Estimated by a model fitted to DFT

Q: What does estimated r²SCAN+rVV10 give for tetragonal NbAs(001)/orthorhombic Co$_2$Si(100)?
A: The work per unit area to separate the interface into two free surfaces is 5.22 J m-2.

Task: estimate the estimated r²SCAN+rVV10 result for bcc Nb(110)/hcp Lu(10$\bar{1}$1).
Answer: work per unit area to separate the interface into two free surfaces 3.3 J m-2

Task: estimate the estimated r²SCAN+rVV10 result for Zn(0001) on Re-ended ReB2(0001) (rhenium diboride structure) (remark: this method has passed no lab check, and failed one on pairs that react).
Answer: reversible work per unit area to separate the interface into two free surfaces 3.09 J m-2

Q: What does estimated r²SCAN+rVV10 give for Pnma Cr3C2(001) on P-4m2 AlGaAs2(001) [zincblende (100)] (remark: this method failed a lab check: work of separation)?
A: The work per unit area to separate the interface into two free surfaces is 2.38 J m-2.

Task: estimate the estimated r²SCAN+rVV10 result for orthorhombic VB(010)/tetragonal FeGa$_3$(101) (remark: this method failed a lab check: work of separation).
Answer: work per unit area to separate the interface into two free surfaces 4.07 J m-2

Task: estimate the estimated r²SCAN+rVV10 result for cubic TmMg(100)/hexagonal ScB$_2$(0001).
Answer: work per unit area to separate the interface into two free surfaces 4.43 J m-2

Q: What does estimated r²SCAN+rVV10 give for cubic ScSb(100)/palmierite-type Ba$_3$V$_2$O$_8$(0001) (remark: this method failed a lab check: work of separation)?
A: The work per unit area to separate the interface into two free surfaces is 0.3 J m-2.

Q: What does estimated r²SCAN+rVV10 give for wurtzite-stannite Cu$_2$MgSiSe$_4$(010)/cubic LiCl(100)?
A: The work per unit area to separate the interface into two free surfaces is 0.21 J m-2.

Task: estimate the estimated r²SCAN+rVV10 result for orthorhombic Sn$_2$S$_3$(101)/orthorhombic LaGaO$_3$(100).
Answer: work per unit area to separate the interface into two free surfaces 0.32 J m-2

Task: estimate the estimated r²SCAN+rVV10 result for rock-salt HgPo(100)/cubic ZrC(100).
Answer: work per unit area to separate the interface into two free surfaces 1.19 J m-2

Q: What does estimated r²SCAN+rVV10 give for cubic SrHg(111)/hexagonal Hf(10$\bar{1}$1)?
A: The work per unit area to separate the interface into two free surfaces is 2.07 J m-2.

Q: What does estimated r²SCAN+rVV10 give for I4/mmm Pt2Si(101) on Fm-3m ThSe(100)?
A: The work per unit area to separate the interface into two free surfaces is 2.37 J m-2.

Task: estimate the estimated r²SCAN+rVV10 result for I4/mcm W5Si3(110) on Pm-3m PrCd(110).
Answer: work per unit area to separate the interface into two free surfaces 2.81 J m-2

Q: What does estimated r²SCAN+rVV10 give for cubic KCl(110)/rhombohedral RbSmO$_2$(10$\bar{1}$4)?
A: The work per unit area to separate the interface into two free surfaces is 0.38 J m-2.

Q: What does estimated r²SCAN+rVV10 give for tetragonal CuAlS$_2$(110)/cubic CdSe(110)?
A: The work per unit area to separate the interface into two free surfaces is 0.42 J m-2.

Task: estimate the estimated r²SCAN+rVV10 result for hexagonal PtSn(10$\bar{1}$1)/orthorhombic HfSi(001).
Answer: work per unit area to separate the interface into two free surfaces 3.06 J m-2

Q: What does estimated r²SCAN+rVV10 give for orthorhombic CaAg(001)/TaN(10$\bar{1}$0) [P$\bar{6}$2m]?
A: The work per unit area to separate the interface into two free surfaces is 2.65 J m-2.

Q: What does estimated r²SCAN+rVV10 give for fcc Cu(100)/zinc-blende AlSb(110) (remark: this method failed a lab check: work of separation)?
A: The work per unit area to separate the interface into two free surfaces is 1.83 J m-2.

Task: estimate the estimated r²SCAN+rVV10 result for orthorhombic KO(111)/trigonal SiO$_2$(10$\bar{1}$0).
Answer: work per unit area to separate the interface into two free surfaces 0.97 J m-2

Q: What does estimated r²SCAN+rVV10 give for cubic HfC(100)/tetragonal Nb$_5$Se$_4$(100)?
A: The work per unit area to separate the interface into two free surfaces is 0.64 J m-2.

Task: estimate the estimated r²SCAN+rVV10 result for orthorhombic YSi(010)/cubic MgPd(110).
Answer: work per unit area to separate the interface into two free surfaces 2.1 J m-2

Q: What does estimated r²SCAN+rVV10 give for MAX-phase Zr$_2$InN(0001)/orthorhombic MgGeN$_2$(100) (remark: this method failed a lab check: work of separation)?
A: The work per unit area to separate the interface into two free surfaces is 2.96 J m-2.

Task: estimate the estimated r²SCAN+rVV10 result for orthorhombic PdSi(011)/cubic MnS(100) (remark: this method failed a lab check: work of separation).
Answer: work per unit area to separate the interface into two free surfaces 1.04 J m-2

Task: estimate the estimated r²SCAN+rVV10 result for orthorhombic V$_3$B$_4$(001)/rock-salt NaH(100) (remark: this method failed a lab check: work of separation).
Answer: work per unit area to separate the interface into two free surfaces 1.32 J m-2

Task: estimate the estimated r²SCAN+rVV10 result for β-WP$_2$(010)/C40 NbGe$_2$(10$\bar{1}$1).
Answer: work per unit area to separate the interface into two free surfaces 2.17 J m-2

Task: estimate the estimated r²SCAN+rVV10 result for fcc Au(111)/monoclinic Sb$_2$AsS$_2$(20$\bar{1}$) (remark: this method failed a lab check: work of separation).
Answer: work per unit area to separate the interface into two free surfaces 0.87 J m-2

Q: What does estimated r²SCAN+rVV10 give for Fd-3m LaRh2(110) on Pm-3m TmIn3(110)?
A: The work per unit area to separate the interface into two free surfaces is 3.15 J m-2.

Q: What does estimated r²SCAN+rVV10 give for Pnma LaAsTe(001) on I4/mmm Th2N2Te(102)?
A: The work per unit area to separate the interface into two free surfaces is 1.12 J m-2.

Task: estimate the estimated r²SCAN+rVV10 result for cubic ZrRu(110)/orthorhombic CoGe$_2$(201).
Answer: work per unit area to separate the interface into two free surfaces 3.49 J m-2

Q: What does estimated r²SCAN+rVV10 give for tetragonal K$_2$MgH$_4$(001)/cubic PtP$_2$(100)?
A: The work per unit area to separate the interface into two free surfaces is 0.57 J m-2.

Q: What does estimated r²SCAN+rVV10 give for B2 TiTc(110)/orthorhombic LaYO$_3$(001) (remark: this method failed a lab check: work of separation)?
A: The work per unit area to separate the interface into two free surfaces is 2.05 J m-2.

Task: estimate the estimated r²SCAN+rVV10 result for Pm-3n Nb3Ge(100) on P63/mmc Cd(0001).
Answer: work per unit area to separate the interface into two free surfaces 2.15 J m-2